Q: What does ML-r2SCAN+rVV10 give for tetragonal LiOH (001) deposited on orthorhombic BiAlO₃ (001) (remark: this method failed a lab check)?
A: The ideal work of separation (W_sep) is 0.41 J/m^2.

Task: estimate the ML-r2SCAN+rVV10 result for WC-type MoP (101̄1) deposited on orthorhombic Ni₂Ge (001) (remark: this method failed a lab check).
Answer: ideal work of separation (W_sep) 3.70 J/m^2

Q: What does ML-r2SCAN+rVV10 give for Fm-3m Pd(100) on P4/nmm LaCuOS(001) (remark: this method failed a lab check)?
A: The ideal work of separation (W_sep) is 2.33 J/m^2.

Task: estimate the ML-r2SCAN+rVV10 result for P-3m1 La2O2Se(0001) on P63mc CdS(11-20) (remark: this method failed a lab check).
Answer: ideal work of separation (W_sep) 0.61 J/m^2